{"formula": "KCuGaF₆", "sg": "P2₁/c", "xc": "ML-HSE06", "predicted band-gap energy [eV]": 4.79}
{"formula": "AlGaW₃O₁₂", "sg": "R-3", "xc": "ML-HSE06", "predicted band-gap energy [eV]": 6.02}
{"formula": "MgCo3NiBiF15", "sg": "C2/c", "xc": "ML-HSE06", "predicted band-gap energy [eV]": 1.12}
{"formula": "KB3S5", "sg": "P1", "xc": "ML-HSE06", "predicted band-gap energy [eV]": 3.63}
{"formula": "ZnLi4O8", "sg": "P-1", "xc": "ML-DD-r²SCANH with spin-orbit coupling", "predicted band-gap energy [eV]": 6.29}
{"formula": "Cs₄Zn₃CdIr₄Cl₂₄", "sg": "P312", "xc": "ML-HSE06", "predicted band-gap energy [eV]": 3.59}
{"formula": "Ra₃In₂PuO₉", "sg": "P-3m1", "xc": "ML-HSE06", "predicted band-gap energy [eV]": 2.29}
{"formula": "Sr23GaNb4O32", "sg": "Cm", "xc": "ML-HSE06", "predicted band-gap energy [eV]": 1.12}
{"formula": "Be₃SiPS₂Cl₃", "sg": "C222", "xc": "ML-HSE06", "predicted band-gap energy [eV]": 3.97}
{"formula": "ZrTaVO6", "sg": "P42nm", "xc": "ML-HSE06", "predicted band-gap energy [eV]": 2.99}
{"formula": "Zn₂SnTe₃", "sg": "Imm2", "xc": "ML-HSE06", "predicted band-gap energy [eV]": 0.94}
{"formula": "Al₂CrCl₈", "sg": "R-3", "xc": "ML-HSE06", "predicted band-gap energy [eV]": 3.22}